LaRh3 on CdZnTe2(001) by ML-r2SCAN → interface energy -0.36 J/m²
As2CsSe3 [Pnma, No. 62], F dopant on a Se site by ML-HSE06 (remark: further charges may be stable) → transition level above valence band (+1/0) 1.34 eV
TiF4 [I4/mmm] by ML-r2SCAN → electronic permittivity 2.84
ML α-In2Se3 (tetrahedral In down) contacted by Ti2CCl2 by ML-r2SCAN+rVV10 → unrelaxed work of separation 0.22 J/m²
monolayer MoSSe (S side down) on Ir(100) by ML-r2SCAN+rVV10 with HSE06 band edges (remark: this method failed a lab check) → electron barrier 0.75 eV
Au (001) on top of thortveitite-structured Y2Si2O7 (110) by ML-r2SCAN+rVV10 (remark: this method failed a lab check) → work of separation 0.77 J/m²
iron germanium sulfide (Fe2GeS4) [Pmma, No. 51], (001)-oriented surface by ML-r2SCAN+rVV10 → ionization energy 5.22 eV
marinite FeLi2O8S2 by ML-r2SCAN → mean linear thermal expansion at 300 K 17.1 ppm/K
Na2NiO2Se2Sr2 (110) surface [I4/mmm, No. 139], from the bulk band edges by ML-HSE06 → ionization energy 4.57 eV
ML WSe2 with an a-Hf2Ta2O9 overlayer by ML-r2SCAN with hybrid band edges (remark: a learned potential made the glass; this method failed a lab check) → electron barrier 0.77 eV
ordered Cd0.8Zn0.2Te (210) surface [I-4, No. 82], from the bulk band edges by ML-HSE06 → ionization energy 5.74 eV
junction between InPSb (Sb content 43.75%) and AlSb grown on GaAs(001) by ML-HSE06 with spin–orbit coupling (remark: this method failed a lab check) → hole barrier from the first layer into the second -0.01 eV
CaMoF5 [C2/c] by ML-r2SCAN+U and HSE06 → static permittivity 5.27
In5Sn [Cmmm, No. 65] by ML-r2SCAN → plasma frequency 8.90 eV
monolayer WSi2N4 on Pb(111) by ML-r2SCAN+rVV10 → unrelaxed work of separation 0.31 J/m²
Cu4I2O [Cmme, No. 67] by ML-r2SCAN+rVV10 → energy of formation -0.25 eV/atom
PdTi2 (001) surface [I4/mmm, No. 139] by ML-RPBE → adsorption energy of N by RPBE -2.78 eV
amorphous Ag7Ge5S88 by ML-r2SCAN+rVV10 (remark: a learned potential made the glass) → density 2.63 g/cm³
K6Zn3Fe2Co3F23 [C2/c] by ML-r2SCAN+U → bulk modulus 74 GPa
Nb2TcW4 [P1, No. 1] by ML-r2SCAN → plasma frequency 5.67 eV
Mg2Pt2Ti [Immm, No. 71] by ML-r2SCAN → shear modulus 44.7 GPa
IrPt4Zn5 [P4/mmm, No. 123] by ML-r2SCAN → predicted band gap 0.00 eV
TiTa2O7 [C2/c] by ML-r2SCAN+rVV10 → energy of formation -3.19 eV/atom
Y2Ni3Sn2Pt [Cmcm] by ML-r2SCAN → energy of formation -0.69 eV/atom
gallium vanadate (GaVO4) [P2/c, No. 13], Br dopant on an O site by ML-HSE06 (remark: further charges may be stable) → transition level above valence band (0/-1) 3.02 eV
amorphous As0.37Se0.49S0.14 by ML-HSE06 (remark: a learned potential made the glass) → predicted gap without tail states 2.30 eV
cubic SnF3 (111)/rhombohedral KNdTe2 (10-14) interface by ML-r2SCAN+rVV10 (remark: this method failed a lab check) → work of separation 0.58 J/m²
Ag2Au2Al [C2/m], (110) surface by ML-r2SCAN → work function 4.53 eV
ZrRu/AlGaAs2 (110) interface by ML-r2SCAN → interface energy 0.74 J/m²
As2LuRu (001) surface [Pnma, No. 62] by ML-PBEsol → surface energy 1.19 J/m2
CaLu2InRh2 [P-4m2] by ML-r2SCAN → shear modulus 28.3 GPa
BiF2H [Cmcm, No. 63] by ML-HSE06+D3 → energy of formation -1.59 eV/atom